Output of a DFT surrogate for materials that may not exist (not simulated directly).

With ML-HSE06, we obtain for a (110) slab of AgTe(SeO3)2 in C2/c (from the bulk band edges) an ionization potential of 6.62 eV. With ML-r2SCAN, we obtain for a (001) slab of ZnSO4 (zinc(II) sulfate) in Pnma (from the bulk band edges) an ionization potential of 8.54 eV. With ML-r2SCAN, we obtain for a (100) slab of double perovskite Ba2MgMoO6 (from the bulk band edges) an ionization potential of 4.22 eV. Calculations on the (10-1) surface of Rh2ScCrS6 in P21/c (from the bulk band edges) with ML-r2SCAN yield an ionization potential of 5.63 eV. With ML-HSE06, we obtain for a (110) slab of Ca2SiO4 (calcium orthosilicate) in Pbam (from the bulk band edges) an ionization potential of 4.61 eV. Calculations on a (121) slab of TlNbO4 in Pbcn (from the bulk band edges) with ML-HSE06 yield an ionization potential of 8.32 eV. With ML-HSE06, we obtain for a (101) slab of C16H12N2S2 in P2_1/m (from the bulk band edges) an ionization potential of 5.72 eV. With ML-HSE06, we obtain for a (100) slab of AlOF (aluminum fluoride oxide) in P2_1/c (from the bulk band edges) an ionization potential of 9.62 eV. Calculations on a (11-1) slab of LuVO4 (lutetium vanadate) in P2/c (from the bulk band edges) with ML-HSE06 yield an ionization potential of 8.34 eV. With ML-r2SCAN+rVV10, we obtain for the (010) surface of MgCdSeS in Pna21 (from the bulk band edges) an ionization potential of 6.50 eV. Calculations on a (001) slab of Ca3Sc2N4 in P2_1/c (from the bulk band edges) with ML-HSE06 yield an ionization potential of 3.01 eV. With ML-r2SCAN, we obtain for a (010) slab of Rb6AlAs3 in P2_1/m (from the bulk band edges) an ionization potential of 1.93 eV. With ML-HSE06, we obtain for a (100) slab of PdN2F2 in C2/m (from the bulk band edges) an ionization potential of 7.12 eV. Calculations on a (11-8) slab of mawbyite (PbFe2(AsO4)2(OH)2) (from the bulk band edges) with ML-HSE06 yield an ionization potential of 8.16 eV. With ML-HSE06, we obtain for a (10-14) slab of nordenskiöldine (CaSn(BO3)2) (from the bulk band edges) an ionization potential of 8.23 eV. Calculations on a (001) slab of CrSbS in P2_1/c (from the bulk band edges) with ML-HSE06 yield an ionization potential of 5.07 eV. Calculations on a (10-14) slab of Rb4MgBr6 in R-3c (from the bulk band edges) with ML-r2SCAN+rVV10 yield an ionization potential of 5.94 eV. With ML-HSE06, we obtain for the (100) surface of AlGa3Sb4 in P-43m (from the bulk band edges) an ionization potential of 4.69 eV. With ML-HSE06, we obtain for a (110) slab of Y2MgSe4 in Fd-3m (from the bulk band edges) an ionization potential of 6.48 eV. With ML-r2SCAN, we obtain for a (110) slab of C16H16Se4 in P2_1/c (from the bulk band edges) an ionization potential of 5.14 eV. Calculations on a (10-17) slab of TbGeSe3 in R-3 (from the bulk band edges) with ML-HSE06 (remark: 4f levels left out) yield an ionization potential of 6.26 eV. With ML-HSE06, we obtain for a (11-20) slab of B7O3N5 in P-6m2 (from the bulk band edges) an ionization potential of 7.25 eV. With ML-r2SCAN+U, we obtain for a (40-3) slab of Sr2Ni3O8 in C2/m (from the bulk band edges) an ionization potential of 5.36 eV. Calculations on a (0001) slab of PbTiTeO6 in P312 (from the bulk band edges) with ML-r2SCAN yield an ionization potential of 5.41 eV. With ML-HSE06, we obtain for a (210) slab of MgMo2O6 in Pmn2_1 (from the bulk band edges) an ionization potential of 6.40 eV. Calculations on the (001) surface of Sr4CaPo5 in I4/mmm (from the bulk band edges) with ML-HSE06 yield an ionization potential of 4.62 eV. Calculations on a (1-10) slab of C35H38O5 in P1 (from the bulk band edges) with ML-HSE06 yield an ionization potential of 5.71 eV. Calculations on the (100) surface of Na3CeI6 in C2 (from the bulk band edges) with ML-HSE06 yield an ionization potential of 6.87 eV. Calculations on a (001) slab of KUO3Br in P2_1/m (from the bulk band edges) with ML-HSE06 yield an ionization potential of 7.89 eV. Calculations on a (10-1) slab of Cs2RbCo(CN)6 in P2_1/c (from the bulk band edges) with ML-HSE06 yield an ionization potential of 8.70 eV. Calculations on a (07-72) slab of Li3BiS3 in R-3 (from the bulk band edges) with ML-HSE06 yield an ionization potential of 5.52 eV. Calculations on a (101) slab of Cr3NiAuF14 in Pbca (from the bulk band edges) with ML-HSE06 yield an ionization potential of 9.36 eV.